A fitted model's guesses for known or invented materials

ML-HSE06 + SOC predicts that the In₀.₅Al₀.₁₈₇₅Ga₀.₃₁₂₅As/Zn₀.₅Mg₀.₅Se₀.₁₂₅Te₀.₈₇₅ interface, strained to InP (110) (remark: this method failed a lab check) has a conduction band offset ΔE_c (positive if lower in In₀.₅Al₀.₁₈₇₅Ga₀.₃₁₂₅As) of 1.02 eV. ML-HSE06 + SOC gives the GaP/Ga₀.₄₃₇₅Al₀.₅₆₂₅As interface, strained to GaAs (001) (remark: this method failed a lab check) a conduction band offset ΔE_c (positive if lower in GaP) of 0.31 eV. ML-HSE06 + SOC gives the Cd₀.₆₂₅Zn₀.₃₇₅Se/Zn₀.₁₂₅Cd₀.₁₈₇₅Mg₀.₆₈₇₅Se interface, strained to InP (001) (remark: this method failed a lab check) a conduction band offset ΔE_c (positive if lower in Zn₀.₃₇₅Cd₀.₆₂₅Se) of 0.67 eV. ML-HSE06 + SOC predicts that the Cd₀.₇₅Zn₀.₂₅Se/Mg₀.₈₇₅Zn₀.₁₂₅Se interface, strained to InP (001) (remark: this method failed a lab check) has a conduction band offset ΔE_c (positive if lower in Zn₀.₂₅Cd₀.₇₅Se) of 1.04 eV. ML-HSE06 + SOC gives the InAs/In₀.₅Al₀.₃₇₅Ga₀.₁₂₅As interface, strained to InP (001) (remark: this method failed a lab check) a conduction band offset ΔE_c (positive if lower in InAs) of 0.54 eV. ML-HSE06 + SOC gives the ZnTe/Cd₀.₃₁₂₅Hg₀.₆₈₇₅Te interface, strained to CdTe (001) (remark: this method failed a lab check) a conduction band offset ΔE_c (positive if lower in ZnTe) of -1.16 eV. ML-HSE06 + SOC predicts that the In₀.₁₈₇₅Ga₀.₈₁₂₅P₀.₅Sb₀.₅/GaP₀.₀₆₂₅As₀.₉₃₇₅ interface, strained to GaAs (001) (remark: this method failed a lab check) has a conduction band offset ΔE_c (positive if lower in In₀.₁₈₇₅Ga₀.₈₁₂₅P₀.₅Sb₀.₅) of -0.23 eV. ML-HSE06 + SOC predicts that Zn0.625Cd0.375Te/In0.5625Al0.1875Ga0.25As on GaSb(001) (remark: this method failed a lab check) has a conduction band offset ΔE_c (positive if lower in Zn₀.₆₂₅Cd₀.₃₇₅Te) of -1.05 eV. ML-HSE06 + SOC predicts that the Hg₀.₁₈₇₅Zn₀.₅Mg₀.₃₁₂₅S₀.₂₅Te₀.₇₅/Ga₀.₃₁₂₅In₀.₆₈₇₅As interface, strained to InAs (110) (remark: this method failed a lab check) has a conduction band offset ΔE_c (positive if lower in Hg₀.₁₈₇₅Zn₀.₅Mg₀.₃₁₂₅S₀.₂₅Te₀.₇₅) of -1.00 eV. ML-HSE06 + SOC gives the Ga₀.₈₁₂₅In₀.₁₈₇₅Sb/ZnTe interface, strained to In₀.₈₇₅Al₀.₁₂₅As (001) (remark: this method failed a lab check) a conduction band offset ΔE_c (positive if lower in In₀.₁₈₇₅Ga₀.₈₁₂₅Sb) of 0.66 eV. ML-HSE06 + SOC predicts that In0.5625Al0.125Ga0.3125As/Al0.9375Ga0.0625As0.625P0.375 on GaAs0.4375Sb0.5625(110) (remark: this method failed a lab check) has a conduction band offset ΔE_c (positive if lower in In₀.₅₆₂₅Al₀.₁₂₅Ga₀.₃₁₂₅As) of 0.45 eV. ML-HSE06 + SOC gives the GaSb₀.₃₁₂₅P₀.₆₈₇₅/AlP interface, strained to AlAs₀.₈₁₂₅P₀.₁₈₇₅ (110) (remark: this method failed a lab check) a conduction band offset ΔE_c (positive if lower in GaP₀.₆₈₇₅Sb₀.₃₁₂₅) of -0.49 eV. ML-HSE06 + SOC gives Al0.4375Ga0.5625As/Al0.4375Ga0.5625As0.8125P0.1875 on GaAs(001) (remark: this method failed a lab check) a conduction band offset ΔE_c (positive if lower in Al₀.₄₃₇₅Ga₀.₅₆₂₅As) of -0.07 eV. ML-HSE06 + SOC predicts that the In₀.₃₁₂₅Al₀.₄₃₇₅Ga₀.₂₅P/Ga₀.₈₇₅In₀.₁₂₅As interface, strained to GaAs (110) (remark: this method failed a lab check) has a conduction band offset ΔE_c (positive if lower in In₀.₃₁₂₅Al₀.₄₃₇₅Ga₀.₂₅P) of -0.30 eV. ML-HSE06 + SOC gives the Sn₀.₁₂₅Ge₀.₈₇₅/Ge₀.₀₆₂₅Si₀.₉₃₇₅ interface, strained to Si₀.₇₅Ge₀.₂₅ (001) (remark: this method failed a lab check) a conduction band offset ΔE_c (positive if lower in Ge₀.₈₇₅Sn₀.₁₂₅) of -0.37 eV. ML-HSE06 + SOC predicts that the In₀.₇₅Al₀.₁₈₇₅Ga₀.₀₆₂₅As₀.₇₅Sb₀.₂₅/AlAs interface, strained to GaSb (001) (remark: this method failed a lab check) has a conduction band offset ΔE_c (positive if lower in In₀.₇₅Al₀.₁₈₇₅Ga₀.₀₆₂₅As₀.₇₅Sb₀.₂₅) of 0.49 eV. ML-HSE06 + SOC gives the Hg₀.₂₅Mg₀.₇₅S₀.₆₈₇₅Te₀.₃₁₂₅/Al₀.₇₅In₀.₂₅Sb interface, strained to InAs (001) (remark: this method failed a lab check) a conduction band offset ΔE_c (positive if lower in Hg₀.₂₅Mg₀.₇₅S₀.₆₈₇₅Te₀.₃₁₂₅) of 0.80 eV. ML-HSE06 + SOC predicts that the AlSb₀.₆₂₅P₀.₃₇₅/Cd₀.₁₂₅Mg₀.₈₇₅S₀.₉₃₇₅Se₀.₀₆₂₅ interface, strained to GaAs (001) (remark: this method failed a lab check) has a conduction band offset ΔE_c (positive if lower in AlP₀.₃₇₅Sb₀.₆₂₅) of 0.18 eV. ML-HSE06 + SOC gives the In₀.₄₃₇₅Ga₀.₅₆₂₅As₀.₅P₀.₅/In₀.₂₅Ga₀.₇₅As₀.₂₅Sb₀.₇₅ interface, strained to AlP (001) (remark: this method failed a lab check) a conduction band offset ΔE_c (positive if lower in In₀.₄₃₇₅Ga₀.₅₆₂₅As₀.₅P₀.₅) of -0.18 eV. ML-HSE06 + SOC predicts that the InAs₀.₁₂₅P₀.₅₆₂₅Sb₀.₃₁₂₅/CdSe interface, strained to GaSb (110) (remark: this method failed a lab check) has a conduction band offset ΔE_c (positive if lower in InAs₀.₁₂₅P₀.₅₆₂₅Sb₀.₃₁₂₅) of -0.02 eV. ML-HSE06 + SOC gives the Ga₀.₉₃₇₅In₀.₀₆₂₅As/Al₀.₁₈₇₅Ga₀.₈₁₂₅As₀.₅P₀.₅ interface, strained to GaAs₀.₃₁₂₅P₀.₆₈₇₅ (001) (remark: this method failed a lab check) a conduction band offset ΔE_c (positive if lower in In₀.₀₆₂₅Ga₀.₉₃₇₅As) of 0.20 eV. ML-HSE06 + SOC predicts that Al0.0625Ga0.9375As0.1875Sb0.8125/Al0.8125Ga0.1875As0.125Sb0.875 on InAs0.25P0.75(001) (remark: this method failed a lab check) has a conduction band offset ΔE_c (positive if lower in Al₀.₀₆₂₅Ga₀.₉₃₇₅As₀.₁₈₇₅Sb₀.₈₁₂₅) of 0.23 eV. ML-HSE06 + SOC gives Al0.0625Ga0.9375As/In0.125Al0.5Ga0.375As0.25Sb0.75 on InAs(110) (remark: this method failed a lab check) a conduction band offset ΔE_c (positive if lower in Al₀.₀₆₂₅Ga₀.₉₃₇₅As) of 1.08 eV. ML-HSE06 + SOC predicts that the Al₀.₁₈₇₅In₀.₈₁₂₅P/Ga₀.₅₆₂₅Al₀.₄₃₇₅As interface, strained to InP (001) (remark: this method failed a lab check) has a conduction band offset ΔE_c (positive if lower in In₀.₈₁₂₅Al₀.₁₈₇₅P) of 0.10 eV.